Compound, Theory, Remark, Effective work function [eV]
crystalline Nb3Ru deposited on amorphous ZrO2, ML-r2SCAN meta-GGA, a learned potential made the glass; this method failed a lab check, 3.8